Surrogate-model predictions

Q: What does ML-estimated r²SCAN give for diffusion of Cd-site Mo via Cd vacancies in cadmium telluride (CdTe) (-2 charge state)?
A: The migration barrier is 1.38 eV.

Q: What does ML-predicted HSE give for the K-N pair (K$_\text{Hf}$–N$_\text{i}$) in monoclinic hafnium dioxide (space group P2$_1$/c) (remark: shallow levels aren't counted)?
A: The (2+/0) defect level above the top of the valence band is 1.04 eV.

Task: estimate the estimated HSE result for Au diffusing interstitially in rhombohedral lithium tantalate (+1 charge state).
Answer: migration barrier 1.28 eV

Q: What does ML-estimated HSE give for the La-W pair (La$_\text{Cu}$–W$_\text{Cu}$) in cuprite (dicopper oxide)?
A: The complex binding energy (La$_\text{Cu}$ (q = +2) + W$_\text{Cu}$ (q = +1) → (La$_\text{Cu}$-W$_\text{Cu}$) (q = +3), energy cost of separating the pair) is -0.69 eV.